These calculated values have been blurred a little, so none is exact.

For the (0/+) thermodynamic transition level above the valence band edge for N on O's site next to N on O's site in Si2N2O (Cmc21), the approximate PBE0 value is about 2.0 eV.
Based on approximate r2SCAN, the metastable (5+/6+) thermodynamic transition level above the valence band edge for C on O's site next to Ti on Zr's site in monoclinic ZrO2 (P21/c) (remark: the host may rearrange around C_O–Ti_Zr(+6); C_O–Ti_Zr(+6) may not be converged) is estimated at 2.4 eV.
We consider Mn replacing Ga or In at the interface of In₀.₅Ga₀.₅P grown on GaAs(001) (sheet concentration of 1.56×10¹⁴ atoms/cm²), for which the approximate HSE06 ΔE_seg (GaAs bulk → interface) is -0.15 eV.
What does approximate r²SCAN+rVV10 give for the ideal work of separation (W_sep) of LaRh₂(100) (Fd3̄m)/zinc phosphide (001) (P4₂/nmc) (remark: this method failed a lab check: work of separation)? about 2.89 J/m2.
Within approximate r2SCAN, the ΔE (substituting for Ga in bulk GaAs, relative to the main interface site) for Be replacing Ga or In at the interface of In₀.₅Ga₀.₅P grown on GaAs(001) (sheet concentration of 1.56×10¹⁴ atoms/cm²) comes to about 0.04 eV.
According to approximate r2SCAN, the (-/+) thermodynamic transition level above the valence band edge for the Hf_{In}-V_{In} complex in InGaZnO₄ (#10, ordered alloy phase) (remark: the host may rearrange around Hf_In–v_In(+1); Hf_In–v_In can rearrange into a lower defect) equals about -0.05 eV.
Note that the approximate HSE06 association energy (positive = bound) for neutral defects for the P_{C}-Hᵢ complex in 4H-SiC (#186) is about 2.98 eV.
For a system consisting of migration of the germanium interstitial in SnO (#129, tetragonal, q=0), the approximate HSE06 migration energy for two-dimensional diffusion in the (0 0 1) plane is 0.08 eV.
Density functional theory with approximate r2SCAN puts the lowest energy found at a separation of 3.79 Å relative to the nearest-neighbor pair (charge state +3) for Cl on O's site next to a vacancy of O in alpha-Al2O3 (R-3c) at 0.8 eV.
Approximate PBE0 | Hf on Y's site next to N on O's site in cubic Y2O3 (Ia-3) | association energy (positive = bound) for (Hf_{Y}–N_{O})⁰ from Hf_{Y}⁺ + N_{O}⁻ | 0.3 eV
If you need the association energy (positive = bound) for (F_{O}–F_{O})²⁺ from F_{O}⁺ + F_{O}⁺ for the F_{O}-F_{O} complex in bixbyite Y₂O₃, approximate HSE06 gives about -0.4 eV.
Here the (0/+) thermodynamic transition level below the conduction band edge for Si on Hf's site next to Y on Hf's site in HfO2 (Pca21) (remark: the host may rearrange around Si_Hf–Y_Hf(+1)) is given by approximate HSE06 as about 4.87 eV.
Approximate r²SCAN+rVV10 ideal work of separation (W_sep) for silver subfluoride (011̄1) (P3̄m1)/titanium monoboride (001) (Pnma): about 3.4 J/m2.
The short answer is that the approximate r2SCAN dopant energy when replacing arsenic in the seventh atomic layer on the GaAs side, referenced to the principal interface site for Se substituting for As at the Al₀.₅Ga₀.₅As/GaAs(001) heterointerface (sheet concentration of 1.56×10¹⁴ atoms/cm²) is 0.10 eV.
As for C migration by the vacancy mechanism in GeO2 (P3121, α-quartz, on O's site, paired with a vacancy of O, charge -2), the highest transition state energy for dopant hopping with approximate HSE06 comes out at about 2.73 eV.
